Properties predicted by machine learning for real and hypothetical materials:

With ML-r2SCAN + SOC, we obtain for K16Hg4Br3Cl21 [Pbcn] a spin splitting of the conduction band of 0 meV.

Calculations on Hf2Si(001) deposited on K2HgO2(001) with ML-r2SCAN+rVV10 yield an interfacial dipole energy of 2.8 eV.

With ML-r2SCAN meta-GGA, we obtain for Al3CuPd4 [Pmmm] a total DOS at the Fermi energy of 0.36 per eV per atom.

Calculations on Mg5Zr [P-1] with ML-r2SCAN meta-GGA yield an ε2^inter(1.25 eV) of 38.

With ML-r2SCAN+U, we obtain for GdNiO3 [Pm-3m] a ratio of bulk modulus to shear modulus of 2.0.

Calculations on HfNpP4Te12 [P4_2/m] with ML-r2SCAN+rVV10 shifted to the HSE06 gap yield an optical birefringence at 589 nm of 0.5.

Calculations on P4Sr3Zr [Cmmm] with ML-r2SCAN+rVV10 yield an ε2^inter(1.5 eV) of 8.

Calculations on Sr2AgP [Fm-3m] with ML-r2SCAN + SOC yield a valence-band spin splitting of 0.0 meV.

With ML-r2SCAN meta-GGA, we obtain for ReTeSe [P-1] a volume of 24 Å³ per atom.

With ML-r2SCAN+rVV10, we obtain for C16H20Al2MgN2O22 [P-1] a me* (DOS) of 10 m_e.

With ML-r2SCAN+rVV10, we obtain for GaSn6Te8 [R-3] an absorption cross section per unit volume of a small sphere in water from 400 to 700 nm of 8.2 μm²/μm³.

Calculations on CoO2S2Sr2Ti2 [I4/mmm] with ML-r2SCAN meta-GGA yield a specific heat at constant volume at 298 K of 0.47 J g⁻¹ K⁻¹.

With ML-r2SCAN meta-GGA, we obtain for FeOsSiW2 [Immm] a cohesive energy Ec of 6.8 eV per atom.

Calculations on AgCs2MnTe8 [P4/nbm] with ML-r2SCAN+rVV10 yield a hole effective mass in the ab plane of 0.6 m_e.

Calculations on AgAlMgTe3 [Cm] with ML-r2SCAN+rVV10 yield a pressure derivative of the band gap of 80 meV/GPa.

Calculations on Ir2CuBe [Cmcm] with ML-r2SCAN meta-GGA (remark: probably metallic, and in good metals electrons carry most of the heat) yield a lower limit of lattice thermal conductivity of 1.1 W m⁻¹ K⁻¹.

Calculations on Ag2Sb [R3m] with ML-r2SCAN meta-GGA yield an absorption cross section per unit volume of a small sphere in water from 700 to 1350 nm of 5.1 μm²/μm³.

With ML-r2SCAN + SOC, we obtain for GaLa2O10Sc3Zn [P1] a conduction-band spin-splitting coefficient α of 0.065 eV Å.

With ML-r2SCAN+rVV10, we obtain for the (20-1) surface plane of AsSeTe [C2/m] a mean of the two principal surface stresses (tension positive) of 0.1 N/m.

Calculations on B3Nb3Si18V19 [P4/mmm] with ML-r2SCAN meta-GGA yield an absolute spin polarisation at the Fermi level of 2 %.

Calculations on LuTiSi4 [P-1] with ML-r2SCAN meta-GGA yield a VLT (10 nm film) of 20 %.

With ML-r2SCAN+U shifted to the HSE06 gap, we obtain for Li2Mo2NiO8 [P-1] a long-wavelength refractive index of 2.2.

Calculations on Li3S6Sb2U [C2/m] with ML-r2SCAN meta-GGA yield an E(VB) − E(VB−1) in the spin channel of the valence-band maximum of 0.06 eV.

Calculations on RuAl(110) on HfGeO4(001) with ML-r2SCAN+rVV10 (remark: this method failed a lab check) yield a work of adhesion (capped at twice the metal surface energy) of 1.5 J m-2.